These calculated values have been blurred a little, so none is exact.

We report the approximate r2SCAN (VASP, relaxed) change in n-type Schottky barrier height for the Sb dopant occupying the Ge position at site 3, next to 2 Ti and 3 Ge, within amorphous Ti$_{0.33}$(Si,Ge)0.67 in contact with Si$_{0.5}$Ge$_{0.5}$ (sample 1) as about -0.26 eV.
For Sn for Si in plane 3 (site 2, with 4 Si as neighbours) at a contact of amorphous Ti0.33Si0.67 on Si, sample 4, the approximate HSE06+SOC change in n-type Schottky barrier height is 0.1 eV.
The approximate r2SCAN (Ansatz, on VASP's structure, spin orbit: False) change in n-type Schottky barrier height for Sn for Ge in plane 1 (site 4, with 3 Ti, 2 Ge and 1 Si as neighbours) at a contact of amorphous Ti0.50(Si,Ge)0.50 on Si0.5Ge0.5, sample 9 is 0.13 eV.
In approximate r2SCAN (Ansatz, unrelaxed, k points: 4), the change in n-type Schottky barrier height associated with substitutional P on Si site 1 of plane 3, with 4 Si nearest neighbors, in sample 4 of an amorphous Ti$_{0.33}$Si$_{0.67}$ contact to Si is about -0.80 eV.
For the change in n-type Schottky barrier height for the arsenic dopant occupying germanium site 5, surrounded by 5 Ti, 1 Ge and 1 Si, in the film of an a-Ti$_{0.33}$(Si,Ge)0.67-on-Si$_{0.5}$Ge$_{0.5}$ contact (sample 2), the approximate r2SCAN (Ansatz, on VASP's structure) value is 0.0 eV.
Approximate r2SCAN (VASP, relaxed, k points: 4, spin orbit: False) change in n-type Schottky barrier height for a substitutional tin impurity at the amorphous-Hf$_{0.50}$Si$_{0.50}$-on-Si contact (sample 3, atomic plane 2, Si site 1, first shell of 1 Hf and 4 Si): about 0.1 eV.
Question: For interface sample 2 of amorphous Ti$_{0.50}$(Si,Ge)0.50 on Si$_{0.5}$Ge$_{0.5}$ with Ge replaced by P in layer 3 (site 4, 4-fold coordinated by Si), what is the change in n-type Schottky barrier height in approximate HSE06+SOC? Answer: about -0.21 eV.
Estimated change in n-type Schottky barrier height for a substitutional tin impurity at the amorphous-Ti$_{0.50}$Si$_{0.50}$-on-Si contact (sample 7, atomic plane 1, Si site 3, first shell of 4 Ti and 2 Si) (approximate r2SCAN (VASP, relaxed)): 0.06 eV.
Property: change in n-type Schottky barrier height; system: the amorphous Ti$_{0.50}$(Si,Ge)0.50 contact to Si$_{0.5}$Ge$_{0.5}$ with Ge replaced by B at film site 3 (neighbouring atoms 4 Ti and 3 Si, wide sample 3); approximate HSE06 (VASP, unrelaxed) value: 0.02 eV.
Density functional theory with approximate r2SCAN (VASP, relaxed, cutoff ev: 400) puts the change in n-type Schottky barrier height for the Si$_{0.5}$Ge$_{0.5}$/amorphous Ti$_{0.62}$(Si,Ge)0.38 interface (sample 3) with C in place of Si at site 1 of layer 4 (neighboring atoms: 2 Ge and 2 Si) at -0.12 eV.
Approximate r2SCAN (VASP, relaxed) | C substituting for Ge on the film side of the interface between Ge and amorphous Ni$_{0.50}$Ge$_{0.50}$ (sample 1, site 1, 4-fold coordinated by Ge) | change in n-type Schottky barrier height | about -0.18 eV
